Machine-learning estimates, not calculations

formula, method, remark, work of separation [J m⁻²]
R-3m HgIn(10-14) on Fd-3m Si(110), estimated r²SCAN+rVV10, this method failed a lab check: work of separation, 1.8
tetragonal Zr2Si(101) with a tetragonal Ta2Ni(110) overlayer, estimated r²SCAN+rVV10, -, 4.5
rhombohedral CdCN2(01-12) with a cubic GeTe(110) overlayer, estimated r²SCAN+rVV10, -, 0.5
cubic SrMg(111) with a cubic LaPd3(111) overlayer, estimated r²SCAN+rVV10, -, 2.4
P63/mmc Hf(10-11) on P4/mmm PdHg(101), estimated r²SCAN+rVV10, -, 3.3
hexagonal Co(0001) with a trigonal Co2AlSi2(11-20) overlayer, estimated r²SCAN+rVV10, -, 4.2
trigonal ZrS2(0001) with an orthorhombic YSi(010) overlayer, estimated r²SCAN+rVV10, this method failed a lab check: work of separation, 1.7
P6/mmm ZrB2(10-11) on C2/m TaSb2(20-1), estimated r²SCAN+rVV10, -, 2
Fm-3m Al(110) on P6/mmm YGa2(0001), estimated r²SCAN+rVV10, -, 2.2
C2/m Pt3Si(11-1) on P6222 NbSi2(0001), estimated r²SCAN+rVV10, -, 3.9
tetragonal BaWO4(001) with a tetragonal SrO2(001) overlayer, estimated r²SCAN+rVV10, -, 0.5
Pnma Ni2Si(001) on Pm-3m Ti3AlN(110), estimated r²SCAN+rVV10, -, 4.9
rhombohedral GaF3(11-20) with an orthorhombic BaSiO3(001) overlayer, estimated r²SCAN+rVV10, -, 0.9
tetragonal V8N(100) with an orthorhombic YGe3(010) overlayer, estimated r²SCAN+rVV10, -, 4.4
hexagonal TaB2(10-11) with an orthorhombic NiSi(001) overlayer, estimated r²SCAN+rVV10, -, 2.6
cubic ScPd3(110) with a tetragonal Mo5Si3(110) overlayer, estimated r²SCAN+rVV10, -, 3.8
cubic Laves phase YPt2(100) with a hexagonal PtSb(10-10) overlayer, estimated r²SCAN+rVV10, -, 2.5
orthorhombic Rb2Se3(010) with a rock-salt KF(100) overlayer, estimated r²SCAN+rVV10, -, 0.3
bcc Cs(110) with a hexagonal NbB2(10-11) overlayer, estimated r²SCAN+rVV10, -, 0.9
tetragonal Nb3Si2(100) with a tetragonal Zr5Te4(110) overlayer, estimated r²SCAN+rVV10, -, 1.9
tetragonal Mo2B(001) with a hexagonal CrSb(10-10) overlayer, estimated r²SCAN+rVV10, -, 3.5
CuAu(101) in contact with scheelite-structured HfGeO4(112), estimated r²SCAN+rVV10, this method failed a lab check: a work of adhesion's change between two substrates, 1.2
α-Cr2O3(01-12) with a cubic Na2Se(111) overlayer, estimated r²SCAN+rVV10, -, 0.7
Cd(0001) on TaSi2(0001) (C40 structure), estimated r²SCAN+rVV10, "this method has passed no lab check, and failed one on pairs that react", 1.9
D03 Fe3Al(110) with an orthorhombic PtSi(011) overlayer, estimated r²SCAN+rVV10, -, 3.1
cubic ZrO2(111) with a cubic MgPd(100) overlayer, estimated r²SCAN+rVV10, this method failed a lab check: work of separation, 1.4
Pbcn W2C(010) on Imm2 SrSi6N8(010), estimated r²SCAN+rVV10, this method failed a lab check: work of separation, 3
P42/nmc HfO2(100) on F-43m BeS(100), estimated r²SCAN+rVV10, -, 1.6
TaN(10-11) [P-6m2] with a NaCl-type ThGe(100) overlayer, estimated r²SCAN+rVV10, -, 2.9
fcc Au(100) with a tetragonal Zr2Si(101) overlayer, estimated r²SCAN+rVV10, -, 3.5
Pm-3m LaPd3(111) on Fm-3m Rb2PtCl6(100), estimated r²SCAN+rVV10, this method failed a lab check: work of separation, 0.6
orthorhombic ZrGe2(021) with a delafossite PtCoO2(01-12) overlayer, estimated r²SCAN+rVV10, -, 1.9